Properties predicted by machine learning for known or invented materials (not first-principles results).

an ML model of the study of adsorption in HSE06 (starting from r²SCAN+rVV10's structures) run on WCuZnGe2 in I-4m2, (103) surface finished: energy of hydrogen adsorption with the Heyd–Scuseria–Ernzerhof (HSE06) functional = -0.65 eV